Surrogate-model predictions

formula	space group	system	theory	remark	result
HfZrO4	Pc	Re on Hf's site next to Ta on Hf's site, an ordered alloy	estimated HSE06	shallow levels aren't counted	(+2/+3) triple donor level above the valence band 2.54 eV
monoclinic Ga2O3	-	Al_Ga-N_O complex	estimated HSE06	shallow levels aren't counted	(−1/0) acceptor level above the valence band 2.51 eV